These calculated values have been blurred a little, so none is exact.

Applied to O-site N complexed with Sc-site Zr (N_O–Zr_Sc) in bixbyite Sc2O3, approximate HSE06 gives the charge-state transition level (3+/2+) referenced to the VBM as 1.1 eV.
[approximate r²SCAN] The charge-state transition level (2-/4-) referenced to the VBM for a Si antisite on the N site complexed with a Si antisite on the N site (Si_N–Si_N) in beta-Si3N4 (remark: Si_N–Si_N(-4) may not be converged; some electrons of Si_N–Si_N(-4) may be the host's own) is about 4.77 eV.
In this work, the charge-state transition level (+/0) referenced to the VBM for N on O's site next to Ti on Mg's site in MgO (Fm-3m) at the approximate PBE0 level is 4.4 eV.
We report the approximate r²SCAN acceptor ionization energy (0/-) for Ga-site Ge complexed with Ga-site Li (Ge_Ga–Li_Ga) in wurtzite GaN (P6_3mc, hexagonal) as 0.6 eV.
